Approximate values from a learned model

| Compound | Space group | Theory | Mean sound speed [km/s] |
|---|---|---|---|
| C5H5BrSrN3O2 | P21/c | ML-r²SCAN+rVV10 | 2.32 |
| YOsCoB2 | P-43m | ML-r2SCAN | 3.55 |
| MnMo₄Ta₅ | C2/m, No. 12 | ML-r2SCAN | 2.89 |
| AuRh₂Sr₂ | P4/mbm, No. 127 | ML-r2SCAN | 2.06 |
| In4B | P4/mmm | ML-r2SCAN | 1.61 |
| Al₂Mg | Fd-3m, No. 227 | ML-r2SCAN | 4.28 |
| La2Tm4ScCoMoPt3 | P3 | ML-r2SCAN | 1.85 |
| Ge₂Pd₂Tb | I4/mmm, No. 139 | ML-r2SCAN | 2.34 |
| In₄Ti₅ | I4/mmm, No. 139 | ML-r2SCAN | 2.94 |
| S₁₂ScY₇ | C2/c, No. 15 | ML-r2SCAN | 3.37 |
| Ba4GaTe8PtRh2 | P41 | ML-r2SCAN | 1.85 |
| Mg3Zn2In4Rh4 | I4/mmm | ML-r2SCAN | 2.67 |
| Bi₂HfNi₄Sb₂Zr₂ | I-42m, No. 121 | ML-r2SCAN | 2.93 |
| RhLaPd2 | P4/mmm | ML-r2SCAN | 2.35 |
| PaTi | P63/mmc | ML-r2SCAN | 2.32 |
| KIn3 | I-4m2 | ML-r2SCAN | 1.85 |
| Hf₉N₈Sn₈Y₃Zr₄ | P4/mmm, No. 123 | ML-r2SCAN | 2.83 |
| AlPd₂Sr | R-3m, No. 166 | ML-r2SCAN | 2.43 |
| Au₃Ga₄Ir₂La₆Rh | P4/mmm, No. 123 | ML-r2SCAN | 1.93 |
| As₃SbSr₆ | P2₁/c, No. 14 | ML-r²SCAN+rVV10 | 2.14 |
| Al₂F₉V | P4/mmm, No. 123 | ML-r2SCAN | 5.17 |
| BiNb₆W | P4/nmm, No. 129 | ML-r2SCAN | 2.41 |
| Ba2MgAg3 | Fmmm | ML-r2SCAN | 1.60 |
| Ag₃ClCo₃FeLa₂ | Cm, No. 8 | ML-r2SCAN | 2.01 |